ML estimates for known or invented materials (not simulated directly)

Calculations on V2Ru2SbAs (Pm) with ML-r²SCAN shifted to the HSE06 gap yield a refractive index at 589 nm (along c) of 6.3. With ML-r²SCAN+rVV10 shifted to the HSE06 gap, we obtain for Tl2ZrO3 (#50) a refractive index at 589 nm (along c) of 2.6. With ML-r²SCAN+rVV10 shifted to the HSE06 gap, we obtain for Sn2Te5 (I4/m) a refractive index at 589 nm (along c) of 4.6. Calculations on Sr3Al2As4 (#58) with ML-r²SCAN+rVV10 shifted to the HSE06 gap yield a refractive index at 589 nm (along c) of 3.4. Calculations on PdPtS2 (#157) with ML-r²SCAN shifted to the HSE06 gap yield a refractive index at 589 nm (along c) of 4.9. With ML-r²SCAN shifted to the HSE06 gap, we obtain for Fr2IrPtO2F2 (#2) a refractive index at 589 nm (along c) of 2.2. With ML-r²SCAN shifted to the HSE06 gap, we obtain for Ca4PNSe (#63) a refractive index at 589 nm (along c) of 2.8. With ML-r²SCAN shifted to the HSE06 gap, we obtain for Al3BC3 (#194) a refractive index at 589 nm (along c) of 2.9. Calculations on LiI2 (#52) with ML-r²SCAN+rVV10 shifted to the HSE06 gap yield a refractive index at 589 nm (along c) of 3.5. With ML-r²SCAN shifted to the HSE06 gap, we obtain for LaBiSnO5 (Pbca) a refractive index at 589 nm (along c) of 2.2. With ML-r²SCAN shifted to the HSE06 gap, we obtain for K2Na3Gd5Zr10N20 (#99) a refractive index at 589 nm (along c) of 2.7. With ML-r²SCAN shifted to the HSE06 gap, we obtain for C6H3N2SBr (#2) a refractive index at 589 nm (along c) of 2.0.